Estimated by a model fitted to DFT

According to ML-estimated HSE06, the Ga-on-Si substitution immediately neighbouring In on the Si sublattice in 4H-SiC has a binding energy when E_F lies at mid-gap of -0.53 eV.
At the ML-HSE06 level, Ti on the B sublattice and Hf substituting for B on neighbouring sites in zinc-blende BAs shows a charge-conserving binding energy for Hf_B(+1) + Ti_B(+1) → Hf_B–Ti_B(+2) of -0.23 eV.
According to ML-predicted HSE06, B occupying one Zr site next to an interstitial O atom in monoclinic ZrO2 has a E_B (neutral) of 1.3 eV.
According to surrogate HSE06, P on Hf's site next to Sc on Hf's site in monoclinic HfO2 (P21/c) (remark: shallow levels aren't counted) has a (+1/0) level measured from the valence band maximum of 0.59 eV.
At the ML-predicted HSE06 level, the La_Al-Li_Al complex in wurtzite AlN (P63mc) shows a binding energy (positive if they attract) (La_Al(+1) + Li_Al(0) → La_Al–Li_Al(+1)) of 1.44 eV.
At the ML-estimated HSE06 level, substitutional beryllium on the aluminum sublattice next to interstitial hydrogen in theta-Al2O3 (C2/m) shows a complex binding energy for total charge +1 of 0.4 eV.
According to surrogate HSE06, the 0 state of Ti on the Ga site paired with a Ga vacancy in zinc-blende GaSb has a migration barrier of 1.77 eV.
According to ML-predicted HSE06, Sr_i with charge +2 in ZnO (wurtzite) has a kinetic barrier to long-range diffusion of 0.72 eV.
According to surrogate HSE06, a complex of a Ba_B substitution and beryllium at a boron site in bulk hexagonal BN (remark: shallow levels aren't counted) has a location of ε(0/-1) above the valence band edge of 2.54 eV.
At the surrogate HSE06 level, F on O's site next to Re on In's site in crystalline InGaZnO4, with Ga and Zn ordered in rows shows a binding energy for all-neutral constituents of 0.11 eV.
At the ML-r2SCAN level, As on O moving with a neighbouring V_O carrying total charge +1 in La2O3 (P-3m1) (hexagonal) shows a migration barrier of 1.93 eV.
At the surrogate HSE06 level, As atom at an interstitial site in charge state +3 in orthorhombic Si2N2O shows a migration energy of 0.97 eV.
According to ML-HSE06, Na occupying one In site next to Ga at a site normally held by P in zinc-blende InP (F-43m) (remark: shallow levels aren't counted) has a 0/-1 ionization level above the VBM of 0.76 eV.
At the ML-HSE06 level, an extra Cr atom between lattice sites and the Mo-on-Ga substitution side by side in zinc-blende GaP (remark: shallow levels aren't counted) shows a transition level above valence band (+2/+1) of 0.42 eV.
At the estimated HSE06 level, a nearest-neighbor pair of interstitial K and a S atom occupying a C site in C (Fd-3m) (remark: shallow levels aren't counted) shows an energy of the +3/+2 transition above the valence band top of 1 eV.
At the ML-predicted HSE06 level, a nearest-neighbor pair of arsenic replacing a gallium atom and an Al_Ga substitution in beta-Ga2O3 (C2/m) shows a binding energy for Al_Ga(0) + As_Ga(+2) → Al_Ga–As_Ga(+2) of 0.01 eV.
At the surrogate HSE06 level, a nearest-neighbor pair of zinc at a tin site and yttrium replacing a tin atom in litharge-type SnO shows a binding energy when E_F lies at mid-gap of 0.35 eV.
At the ML-predicted HSE06 level, one O atom in place of a host Se atom immediately neighbouring an extra O atom between lattice sites in zinc-blende ZnSe shows a defect-pair binding energy for O_Se(0) + O_i(0) → O_Se–O_i(0) of 0.58 eV.
According to ML-estimated HSE06, Re substituting for Ga paired with an extra, interstitial F atom in zinc-blende GaAs has a binding energy (attraction positive) for Re_Ga(+2) + F_i(-1) → Re_Ga–F_i(+1) of 0.77 eV.
At the ML-HSE06 level, nitrogen replacing an oxygen atom next to substitutional phosphorus on the oxygen sublattice in α-quartz SiO2 (P3221) shows a complex binding energy, N_O(0) + P_O(+1) → N_O–P_O(+1) of 2.38 eV.
According to ML-estimated HSE06, the vanadium interstitial next to the O interstitial in Si (remark: shallow levels aren't counted) has a transition level above valence band (+2/+1) of 0.22 eV.
At the surrogate HSE06 level, the Cu_Sr-Ni_Ti pair in tetragonal SrTiO3 shows an association energy for Cu_Sr(0) + Ni_Ti(-1) → Cu_Sr–Ni_Ti(-1) of 0.38 eV.
At the estimated r2SCAN level, N_i in charge state +1 in rhombohedral LaAlO3 shows an energy barrier for diffusion (excluding formation) of 1.66 eV.
According to ML-estimated HSE06, a complex of C at an In site and a Li_i interstitial in In0.5Ga0.5As, with In and Ga in alternate (001) planes (the real alloy is mostly random) has a binding energy (attraction positive) for C_In(+1) + Li_i(+1) → C_In–Li_i(+2) of -0.17 eV.
According to surrogate HSE06, an extra, interstitial Li atom beside F on the Se site in 2H-WSe2 (P63/mmc) (remark: shallow levels aren't counted) has a ε(+2/+1) above the valence band maximum of 0.44 eV.
According to estimated HSE06, Y substituting for Ga beside Y replacing a Ga atom in wurtzite GaN has a complex binding energy with E_F at mid-gap of -0.11 eV.
According to ML-predicted HSE06, Al occupying one Cu site next to Sb occupying one Cu site in Cu2O (Pn-3m) has a binding energy of the complex formed via Al_Cu(0) + Sb_Cu(0) → Al_Cu–Sb_Cu(0) of 0.25 eV.
According to estimated HSE06, a nearest-neighbor pair of a Cr_i interstitial and a Ti atom occupying a Si site in ZrSiO4 (I41/amd) has a binding energy (positive if they attract) (Ti_Si(0) + Cr_i(0) → Ti_Si–Cr_i(0)) of 0.88 eV.
According to ML-estimated r2SCAN, the +1 state of interstitially diffusing P in hafnon, HfSiO4 has a hopping barrier for long-range diffusion of 1.1 eV.
At the estimated HSE06 level, a single Sn atom replacing Si and the La_Si substitutional defect on neighbouring sites in β-Si3N4 (remark: shallow levels aren't counted) shows a position of the -1/-2 level above the VBM of 5.4 eV.
According to estimated HSE06, O substituting for Si with Cd occupying one Ge site as its nearest neighbour in zinc-blende SiGe (F-43m) (an ordered alloy) (remark: shallow levels aren't counted) has a -1/-2 thermodynamic level below the CBM of 0.14 eV.
According to surrogate HSE06, mobile interstitial Si, q = +4 in YOF (R-3m) (rhombohedral) has an energy barrier for diffusion (excluding formation) of 2.19 eV.